ML estimates for materials that may not exist (not first-principles results):

When the monolayer GeS/TaN(100) interface is calculated with ML-r2SCAN+rVV10, the Wad (unrelaxed) is 2.70 J/m².
When monolayer PbI2 on HfN(100) is calculated with ML-r2SCAN+rVV10, the Wad (unrelaxed) is 1.74 J/m².
We ran ML-r2SCAN+rVV10 on the monolayer PdS2/HfN(100) interface and found that its Wad (unrelaxed) is 3.61 J/m².
We ran ML-r2SCAN+rVV10 on monolayer ZrS2 on Cu(110) and found that its Wad (unrelaxed) is 1.32 J/m².
When monolayer MoS2 on Pd(100) is calculated with ML-r2SCAN+rVV10, the Wad (unrelaxed) is 1.66 J/m².
When the monolayer SnSe/CoSi2(111) interface is calculated with ML-r2SCAN+rVV10, the Wad (unrelaxed) is 0.94 J/m².
We ran ML-r2SCAN+rVV10 on monolayer h-BN on NbN(100) and found that its Wad (unrelaxed) is 0.54 J/m².
We ran ML-r2SCAN+rVV10 on the monolayer PtTe2/Rh(100) interface and found that its Wad (unrelaxed) is 2.18 J/m².